Properties predicted by machine learning for possibly hypothetical materials (not calculations).

[ML-r²SCAN+rVV10 with HSE06 band edges] Sc(0001) on a SiO2(0001) (quartz structure) substrate: electron barrier = 1.5 eV
[ML-r²SCAN+rVV10 with HSE06 band edges] TiN(001) on CaWO4(112) (scheelite structure): electron barrier = 0.6 eV
[ML-r²SCAN+rVV10 with HSE06 band edges] Pt(111) on a Li3PO4(010) (lithiophosphate type) substrate: electron barrier = 5.1 eV
[ML-r²SCAN+rVV10 with HSE06 band edges] Al3Sc(111) on a LaOCl(001) (matlockite type) substrate: electron barrier = 1.6 eV
[ML-r²SCAN+rVV10 with HSE06 band edges] Al(111) on a CaSnO3(001) (orthorhombic perovskite type) substrate: electron barrier = 0.2 eV
[ML-r²SCAN+rVV10 with HSE06 band edges] CuAu(101) on a MgGa2O4(001) (spinel type) substrate: electron barrier = 1.9 eV
[ML-r²SCAN+rVV10 with HSE06 band edges] Zn(0001) on a BaO(001) (rock salt type) substrate: electron barrier = 1.2 eV
[ML-r²SCAN+rVV10 with HSE06 band edges] Ag(111) on a CaTiO3(100) (orthorhombic perovskite type) substrate: electron barrier = 0.3 eV